Surrogate-model predictions

| Compound | Theory | Work per unit area to separate the interface into two free surfaces [J/m^2] |
|---|---|---|
| L12 HfIr₃(100) on top of B2 PrMg(111) | surrogate r2SCAN+rVV10 | 4.17 |